Learned estimates of DFT results for known or invented materials (not calculations).

1. PtBaS3 (C2/m), point defect V_Pt: ML-hybrid DFT (HSE06) (remark: further charges may be stable) transition level above valence band (+1/0) 0.6 eV
2. HfSi3O8 (P-1), Hf–Si antisite pair, charge: 0: ML-DFT (r2SCAN) energy to exchange two nearby atoms 2.6 eV
3. Ir(111) on top of CrB-structured TaB(111): ML-r²SCAN+rVV10 (remark: this method failed a lab check) work of separation 5.4 J/m²
4. Sr2SnS4 (Ama2), neutral S vacancy, S-rich: ML-r²SCAN+rVV10 formation energy 1.9 eV
5. Ba8Na6Si3P12 (P63mc), at 300 K: ML-r²SCAN+rVV10 isotopically pure lattice thermal conductivity 1.3 W/(m K)
6. Cd4Ta6Mo6In2C9 (C2/m), (001) surface: ML-RPBE adsorption energy of H by RPBE 0.2 eV
7. CrHoO3 (P63cm): ML-r²SCAN+U (remark: 4f levels left out) predicted band gap 2.5 eV
8. amorphous Sr–Al–Si–O (17.5 at.% Sr, 14.6 at.% Al, 9.6 at.% Si and 58.4 at.% O): ML-DFT (r2SCAN) (remark: a learned potential made the glass) formation energy -3.2 eV/atom
9. I4/mmm SrO2(001) on R3m InGaZnO4(11-20): ML-r²SCAN+rVV10 (remark: this method failed a lab check) work of separation 0.7 J/m²
10. Cs4AuI3 (Cmmm): ML-r²SCAN+rVV10 predicted band gap 3.6 eV
11. Ba2TiO4(001) (P21/c)/TiO2(110) (P42/mnm) stack: ML-r²SCAN+rVV10 (remark: this method failed a lab check) work of separation 1.0 J/m²
12. Nd2Cd6Se9 (P-31m), point defect Cd_Se, growth conditions most conducive to defect formation: ML-r²SCAN with HSE06 band edges (remark: further charges may be stable) formation energy with Fermi level in mid gap 0.8 eV
13. InGaAs (In fraction 0.875)/In0.0625Al0.25Ga0.6875Sb heterojunction, coherently strained to (110)-oriented GaAs0.375Sb0.625: ML-HSE06 + spin-orbit coupling (remark: this method failed a lab check) electron barrier from the first layer into the second 0.9 eV
14. crystalline HfWC2 gate on a-ZrO2: ML-DFT (r2SCAN) (remark: a learned potential made the glass; this method failed a lab check) effective work function 3.9 eV
15. Rb2LiAlH6 (R-3m), at 300 kelvin: ML-DFT (r2SCAN) isotopically pure lattice thermal conductivity 4 W/(m K)
16. nickel containing dissolved phosphorus at 450 kelvin: ML-DFT (r2SCAN) free energy of segregation to grain boundaries -1.1 eV